Output of a DFT surrogate for real and hypothetical materials (not simulated directly).

Crystal  Space group  Case  Method  Total magnetic moment change ΔM [μB]
orthorhombic NaMgCl3  Pnma, No. 62  neutral Mg monovacancy, in the magnesium-rich limit  ML-r2SCAN  0.72
Mn3Sc2Fe2As2O5  I4/mmm  neutral Mn vacancy, Mn-rich  ML-r2SCAN  4.27
trigonal Ba5Nb4O15  P-3c1, No. 165  neutral O monovacancy, in the oxygen-rich limit  ML-r2SCAN  0.00
orthorhombic BaTiO3  Imma, No. 74  neutral Ba monovacancy, in the barium-rich limit  ML-r2SCAN  0.00
monoclinic Lu2Ti4O11  C2/m, No. 12  neutral Lu monovacancy, in the lutetium-rich limit  ML-r2SCAN  1.05
tetragonal Fe4CoAl5  P4/mmm, No. 123  neutral Fe monovacancy, in the iron-rich limit  ML-r2SCAN  1.82
SbOF  P4/nmm  neutral O vacancy, O-rich  ML-r2SCAN  -0.01
trigonal In3Cu2Hg2As4  P-3m1, No. 164  neutral Hg monovacancy, in the mercury-rich limit  ML-r2SCAN  0.00